All results below come from a machine-learned surrogate that estimates what the named method would give; none is a calculation or measurement. Some random noise has been added.

Within the ML-predicted HSE approximation, the association energy for neutral defects (energy released on pairing) for the Pt-Sc pair (Pt_Y–Sc_i) in C-type Y2O3 takes the value 5.3 eV.
Next is chlorine substituting for oxygen paired with sodium substituting for tin in rutile stannic oxide (P4_2/mnm, #136), where ML-predicted HSE puts the E_bind (neutral pair from neutral constituents, > 0 is attractive) at 3.5 eV.
For La on Si's site next to Pd on Si's site in zinc-blende SiGe (F-43m, an ordered alloy), the ML-predicted HSE binding energy Eb for neutral pair from neutral constituents (positive = bound) is 1.8 eV.
The entry for Cu3Au(111) on Co-terminated CoSi(111) with 12.1 Al atoms per square nanometre between them (remark: not checked against measurements) records the ML-predicted r²SCAN work of separation (relaxed, with the impurity staying on whichever surface gives the lower energy) as about 2.56 J/m^2.
Turning to the (B_i + Zn_i) complex in cubic cuprous oxide (Pn-3m, cubic), the ML-predicted HSE association energy (> 0 is attractive) for neutral defects amounts to 2.0 eV.
ML-predicted r2SCAN+rVV10 puts the interfacial work of separation for the Al(001)/Ti-terminated TiB2(0001) interface after the addition of 9.5e14 atoms/cm² of S (remark: this method has passed no lab check, and failed one on pairs that react) at 1.3 J/m^2.
According to ML-predicted r2SCAN+rVV10, the work of separation (relaxed, with the impurity staying on whichever surface gives the lower energy) for the CuAu(101)/YB6(111) interface after the addition of Al at 6.1 atoms per nm² (remark: this method has passed no lab check, and failed one on pairs that react) equals 1.9 J/m^2.
For the Ir(001)/rutile-structured TiO2(100) interface with Cl impurities at 1.1e15 cm⁻² (remark: this method failed a lab check: a work of adhesion's change between two substrates), ML-predicted r2SCAN+rVV10 gives the relaxed film-substrate work of separation as 0.6 J/m^2.
Modelling an extra O atom between lattice sites at the interface of ZrGe on Ge(110) (remark: an idealized interface) with ML-predicted r²SCAN, one finds that the solute segregation energy (energy with the dopant at its preferred interface site less that with it in the semiconductor) is -1.73 eV.
Within the ML-predicted r2SCAN+rVV10 approximation, the relaxed work of separation (cost per unit area of detaching the film, with the impurity on the more favourable face) for a film of Au(001) on Ru-terminated RuSi(111) with Si at an areal density of 11.9 nm^-2 at the interface (remark: this method has passed no lab check, and failed one on pairs that react) takes the value 2.2 J/m^2.
As for the Cl_i defect at the SiGe(100) face beneath a layer of WSi2 (remark: an idealized interface), the interfacial segregation energy with ML-predicted r²SCAN comes out at about -3.58 eV.
Property: separation energy per unit area (after relaxation, impurity kept on the side that minimizes the energy); system: Ba(110) deposited over C at 2.0 atoms per nm² on LaB6(111) (remark: this method has passed no lab check, and failed one on pairs that react); ML-predicted r2SCAN+rVV10 value: 1.6 J/m^2.
